Crystal & Symmetry & Method & m$_{e}$* [m₀] \\
\hline
Li$_{3}$P$_{11}$ & Cm, no. 8 & ML-DFT (r2SCAN) & 0.71 \\
CaHgTe$_{3}$Zn & Cmcm, no. 63 & ML-r²SCAN+rVV10 & 0.200 \\
Mg$_{6}$N$_{2}$Se$_{3}$ & R$\bar{3}$c, no. 167 & ML-r²SCAN+rVV10 & 0.220 \\
C12H13VO5 & P-1 & ML-r²SCAN+rVV10 & 16.1 \\